Surrogate-model predictions for possibly hypothetical materials (not calculations).

| crystal | space group | theory | formation enthalpy [eV per atom] |
|---|---|---|---|
| gadolinium iridium oxide GdIrO₃ | P2₁/c | ML-r²SCAN | -2.2 |